Q: What does ML-r²SCAN give for Se solute in Cu at 900 K?
A: The free energy of segregation to grain boundaries is -0.8 eV.